Calculated results with some random noise added

| formula | space group | system | method | remark | result |
|---|---|---|---|---|---|
| wurtzite AlN | P63mc | Sc on Al's site next to interstitial N | approximate DFT-HSE06 | - | binding energy (positive if they attract) (Sc_Al(0) + N_i(+2) → Sc_Al–N_i(+2)) 0.18 eV |
| α-quartz silicon dioxide | - | S–Zr defect pair (S_O–Zr_Si) | approximate DFT-HSE06 | the host may rearrange around S_O–Zr_Si(+2) | transition level above valence band (+2/+1) 1.57 eV |